ML estimates for possibly hypothetical materials (not calculations)

crystal & symmetry & method & estimated VBM–CBM gap [eV] \\
\hline
Pd$_7$SbGe$_2$As$_2$ & No. 139 & ML-HSE & 0.00 \\